Machine-learning estimates:

| formula | symmetry | theory | mean electron mass [m_e] |
|---|---|---|---|
| KMg2V3Se10 | Pca2_1 | ML-r²SCAN | 3.8 |
| Gd2Mn3Sb4S12 | P-1 | ML-r²SCAN | 0.66 |
| RbTlAl2Cl8 | R-3 | ML-r2SCAN+rVV10 | 0.85 |
| InTl2AsCl6 | C2/c | ML-r2SCAN+rVV10 | 0.59 |
| Ge7H18N2O6 | P21 | ML-r2SCAN+rVV10 | 1.51 |
| HgSbCrO6 | P312 | ML-r2SCAN+U | 3.7 |
| BaCa3Se4 | P1 | ML-r2SCAN+rVV10 | 0.50 |
| H19C14O2 | P21 | ML-r²SCAN | 10.3 |
| ZnP4O11 | P-1 | ML-r²SCAN | 0.56 |
| Rb4SrZnAgSb3 | R3c | ML-r2SCAN+rVV10 | 0.37 |
| C15H16O2Se2 | P-1 | ML-r2SCAN+rVV10 | 4.7 |
| LaY2Sc2N5 | Immm | ML-r²SCAN | 0.32 |
| Zn17PH27C5O6 | Cccm | ML-r2SCAN+rVV10 | 0.69 |
| MgZnMn2O6 | R3 | ML-r2SCAN+U | 2.24 |
| C5H4BrCl2CuN | C2/c | ML-r2SCAN+rVV10 | 21.5 |
| SrCaCu2O4 | I4/mmm | ML-r²SCAN | 0.86 |